Rb3Nb(O2)4 [I-42m] by ML-GW (G0W0 from r2SCAN) -> estimated E_g 6.40 eV
film of crystalline Ti3ScN4 on a-HfO2, with 7 interfacial O atoms per nm² by ML-r2SCAN meta-GGA (remark: a learned potential made the glass) -> unrelaxed W_ad 4.62 J m-2
P63/mmc Tb(0001) on F-43m BeS(110) by ML-r2SCAN+rVV10 (remark: this method failed a lab check) -> interface separation energy 1.62 J m-2
orthorhombic ZrInScSe3 [Cmcm] by ML-r2SCAN meta-GGA -> estimated E_g 0.00 eV